Machine-learning estimates, not calculations

We ran estimated hybrid DFT (HSE06) on interstitial Mn next to interstitial N in monoclinic HfO2 (space group P21/c) (remark: shallow levels aren't counted) and found that its triple donor level (3+/2+) below Ec is 3.94 eV.
When migration of the Mo_C–Va_C pair in cubic CSi (space group F-43m) (3C, +1 charge state) is calculated with ML-predicted hybrid DFT (HSE06), the migration barrier is 5.52 eV.